Estimates for ideal, clean interfaces

a film of TbZn(111) on ThCl4(100) was studied in estimated r2SCAN+rVV10 (remark: this method failed a lab check: work of separation), where its work of separation equals 1.43 J/m². P4/mmm MnPt(001) on Fm-3m MgS(100) was studied in estimated r2SCAN+rVV10 (remark: this method failed a lab check: work of separation), where its work of separation equals 1.1 J/m². a film of Ru5Si3(100) on V2AlC(0001) was studied in estimated r2SCAN+rVV10, where its work of separation equals 5.45 J/m². Within estimated r2SCAN+rVV10, a film of ZnO(10-10) on CuBSe2(110) is found to have a work of separation of 0.65 J/m².